| Crystal | Symmetry | Method | Colour CIELAB (L*) |
|---|---|---|---|
| NiAu2Si6 | P-31m | ML-r2SCAN+rVV10 | 77.5 |
| Pt₆RhBa | P4/mmm, no. 123 | ML-r2SCAN | 83.7 |
| Co₂Ti₃La | Pmc2₁, no. 26 | ML-r2SCAN | 78.5 |
| Mg3Au4In2 | C2/m | ML-r2SCAN | 89.5 |